Crystal & Symmetry & System & Theory & Remark & (0/-1) CTL above the VBM [eV] \\
\hline
MgSeO4 & Cmcm & interstitial H & ML-HSE06 hybrid DFT & further charges may be stable & 3.43 \\
kesterite copper zinc tin sulfide & - & S-site N & ML-r2SCAN with HSE06 band edges & further charges may be stable & 0.38 \\
germanium(IV) selenide & I-42d & Ge-site B & ML-HSE06 hybrid DFT & further charges may be stable & 0.48 \\
ordered BeTe$_{0.75}$Se$_{0.25}$ & P-4m2 & Te-site N & ML-HSE06 hybrid DFT & further charges may be stable & 0.07 \\
Mg2Si2As3P & C2 & Al on Si's site & ML-DD-RSH-CAM & further charges may be stable & 0.08 \\
ordered Hg$_{0.25}$Zn$_{0.75}$Se & Pmn2$_1$ & Zn-site Li & ML-HSE06 hybrid DFT & further charges may be stable & 0.04 \\
IGZO & Cmcm & Zn-site Li & ML-DD-RSH-CAM & further charges may be stable & 2.09 \\
MgPa4NiO12 & Pbcn & Ge on Pa's site & ML-r2SCAN with HSE06 band edges & further charges may be stable & 2.19 \\
TiGeO$_4$ & Cmmm & Ti-site vanadium & ML-r2SCAN with HSE06 band edges & further charges may be stable & 2.48 \\
KNdMo$_2$O$_8$ & Pbcn & H interstitial & ML-r2SCAN with HSE06 band edges & further charges may be stable; 4f levels left out & 4.69 \\
ZrSc$_2$Ag$_4$As$_2$WS$_{12}$ & Cmcm & Zr vacancy & ML-HSE06 hybrid DFT & further charges may be stable & 0.29 \\
ordered Hg$_{0.5}$Cd$_{0.5}$BeSe$_2$ & I-4 & Se-site Li & ML-r2SCAN+rVV10 with HSE06 band edges & further charges may be stable & 1.70 \\
ordered CuAlTe$_{0.5}$S$_{1.5}$ & C2 & Te-site N & ML-r2SCAN with HSE06 band edges & further charges may be stable & 0.28 \\
KAgSe & Cmcm & K vacancy & ML-r2SCAN+rVV10 with HSE06 band edges & further charges may be stable & 0.43 \\
Ca3Zn2In3AgTe8 & C2/c & Ag vacancy & ML-HSE06 hybrid DFT & further charges may be stable & 0.03 \\
Ba2MgGe2O7 & P-421m & Li on Mg's site & ML-HSE06 hybrid DFT & further charges may be stable & 1.09 \\
Cl1 Er1 O3 Ra2 & P4/nmm & $\mathrm{B_{Cl}}$ center & ML-r2SCAN meta-GGA & further charges may be stable; 4f levels left out & 3.25 \\
Li3GaN2 & R3 & Cu on Li's site & ML-r2SCAN with HSE06 band edges & further charges may be stable & 3.36 \\
cadmium diazide & P2$_1$/c & N vacancy & ML-DD-RSH-CAM & further charges may be stable & 4.84 \\
CdZn2Se3 & Cmc21 & Cd vacancy & ML-r2SCAN with HSE06 band edges & further charges may be stable & 0.59 \\
magnesium molybdate & C2/m & O-site Br & ML-r2SCAN with HSE06 band edges & further charges may be stable & 4.83 \\
Lu$_2$WO$_6$ & P2$_1$2$_1$2$_1$ & Cu interstitial & ML-HSE06 hybrid DFT & further charges may be stable & 4.45 \\
Ag$_2$HgSiSe$_2$O$_2$ & C2 & Se-site P & ML-r2SCAN with HSE06 band edges & further charges may be stable & 0.70 \\
magnesium aluminum oxide & Fd-3m & Al-site Be & ML-r2SCAN with HSE06 band edges & further charges may be stable & 2.15 \\
Bi$_2$GeSe$_5$ & Pnma & antisite Ge on the Bi sublattice & ML-HSE06 hybrid DFT & further charges may be stable & 0.51 \\
LuWN$_3$ & P2$_1$/m & N self-interstitial & ML-DD-RSH-CAM & further charges may be stable & 2.13 \\
Sr2InAg5S6 & C2/m & Sr on In's site & ML-r2SCAN with HSE06 band edges & further charges may be stable & 0.03 \\
ordered Ga$_{0.5}$In$_{0.5}$F$_2$ & C2/c & F vacancy & ML-HSE06 hybrid DFT & further charges may be stable & 1.72 \\
YPSe$_3$S & P-1 & Se-site N & ML-r2SCAN+rVV10 with HSE06 band edges & further charges may be stable & 0.75 \\
BaAgAsO$_4$ & Cmcm & As-site Si & ML-DD-RSH-CAM & further charges may be stable & 2.15 \\
ZnAl$_2$GeN$_4$ & I-42m & Zn-site Li & ML-r2SCAN with HSE06 band edges & further charges may be stable & 0.97 \\
Cd3(AsO4)2 & P21/c & Si on As's site & ML-r2SCAN with HSE06 band edges & further charges may be stable & 1.44 \\